# Machine-learning estimates for real and hypothetical materials (not first-principles results)

compound	theory	remark	tensile modulus [GPa]
amorphous Te-Ta-O (cation ratio Te:Ta = 74:26)	ML-r2SCAN+rVV10	a learned potential made the glass	56
amorphous Ti-Te-La-W-O (cation ratio Ti:Te:La:W = 32:29:28:11)	ML-r2SCAN+rVV10	a learned potential made the glass	65
amorphous Hf45Y38Si17 oxynitride with 13% N	ML-r2SCAN+rVV10	a learned potential made the glass	125
amorphous B80Si20 at 2.404 g/cm³	ML-r2SCAN+rVV10	a learned potential made the glass	246
amorphous Te-Si-S (40 at.% Si and 13 at.% S, balance Te)	ML-r2SCAN+rVV10	a learned potential made the glass	20.7
amorphous (Al₀.₉₁Ga₀.₀₉)₂O₃	ML-r2SCAN+rVV10	a learned potential made the glass	161
amorphous Y-Zr-Si-Hf-O (cation ratio Y:Zr:Si:Hf = 70:15:10:5)	ML-r2SCAN+rVV10	a learned potential made the glass	117
amorphous B₂₀Ga₁₇.₂Ca₅.₆Y₃.₇O₂₆.₈N₂₆.₈	ML-r2SCAN+rVV10	a learned potential made the glass	95
amorphous W-B-Zr (13 at.% B and 7 at.% Zr, balance W)	ML-r²SCAN	a learned potential made the glass; the modulus is about 15% above a fully relaxed glass's	223
amorphous Ge-Al-Si-O (cation ratio Ge:Al:Si = 76:13:11)	ML-r2SCAN+rVV10	a learned potential made the glass	50.1
amorphous Si-Y-O (cation ratio Si:Y = 79:21)	ML-r2SCAN+rVV10	a learned potential made the glass	72
amorphous Se-As-S-Ge (21 at.% As, 21 at.% S and 19 at.% Ge, balance Se)	ML-r2SCAN+rVV10	a learned potential made the glass	15.7